Estimated by a model fitted to DFT

crystal  symmetry  system  functional  remark  result
zinc blende SiGe  F-43m  Pd–C complex (Pd_Ge–C_Si), an ordered alloy  surrogate HSE06  shallow levels aren't counted  (+1/0) thermodynamic transition level above the valence band edge 0.03 eV
rutile SnO2  -  interstitial H (H_i) diffusion, q=-1  estimated r2SCAN  -  migration barrier 0.59 eV